Rough figures, taken from calculations and perturbed at random.

If approximate DFT (r2SCAN) is used for a Σ5(310) Cu grain boundary with O at interstitial sites 1 and 2, the resulting segregation energy per defect is about -1.55 eV.
Within the approximate r2SCAN (VASP, on a learned potential's structure, cutoff ev: 450, mesh ang: 32) approximation, the segregation energy per defect for the Cu Σ3(111) GB with interstitial O at site 1 takes the value 0.0 eV.
For a Σ7(123) grain boundary in Rh with H at interstitial site 1, P at interstitial site 3, substitutional H at the loose site and substitutional S at the tight site, the segregation energy per defect expected from approximate r2SCAN (VASP, on a learned potential's structure, cutoff ev: 450, mesh ang: 32, semicore: True) is -0.4 eV.
Modelling Ir Σ11(113) with Si_Ir at the tight GB site with approximate r2SCAN (Ansatz, on a learned potential's structure, mesh ang: 24), one finds that the segregation energy per defect is -0.6 eV.
For a Σ27(115) grain boundary in Cu with O for its roomy atom, in a 3-fold cell, approximate r2SCAN (Ansatz, on a learned potential's structure, cutoff ev: 600, mesh ang: 50) gives the segregation energy per defect as about -0.43 eV.
Note on a Σ = 3 (111) boundary in copper with one S_Cu per 2× cell at the site of large free volume: segregation energy per defect with approximate r2SCAN (Ansatz, on a learned potential's structure, mesh ang: 32) is 0.4 eV.
Approximate r2SCAN (Ansatz, on a learned potential's structure, grain ang: 14, mesh ang: 32, relaxed ang: 10) segregation energy per defect for a Σ5(210) grain boundary in Mo with O at interstitial site 1, S at interstitial site 2 and a vacancy at the loose site (2-fold supercell): about -2.5 eV.
According to approximate r2SCAN (Ansatz, on a learned potential's structure, mesh ang: 32), the segregation energy per defect for the Mo Σ3(111) CSL boundary with C solute in interstitial void no. 3 (2-fold simulation cell) equals -1.51 eV.
For a Σ13(510) grain boundary in W with Si in hole 3, the segregation energy per defect at the approximate r2SCAN (VASP, on a learned potential's structure, cutoff ev: 450, mesh ang: 32, semicore: True) level of theory is about 0.00 eV.
In the case of a Σ27(115) copper grain boundary modeled in a 3-fold cell with the atom at the small-volume site removed, the segregation energy per defect from approximate DFT (r2SCAN) is -0.52 eV.
Using approximate LDA (VASP, on a learned potential's structure), we find that the segregation energy per defect for a Σ7(123) grain boundary in W with H at interstitial site 1 is about -0.9 eV.
The approximate LDA (VASP, on a learned potential's structure, mesh ang: 32) functional places the segregation energy per defect for a Σ11(113) grain boundary in Rh with S in hole 1 at about -0.2 eV.
Approximate DFT (r2SCAN) segregation energy per defect for the Σ27(552) boundary of Mo with a single vacancy (large-volume site): -0.10 eV.
